Output of a DFT surrogate for real and hypothetical materials:

zircon-type HfSiO4 (100) on orthorhombic CaBr2 (100) by ML-r²SCAN+rVV10 with HSE06 band edges → valence band lineup (film measured from the substrate) -1.69 eV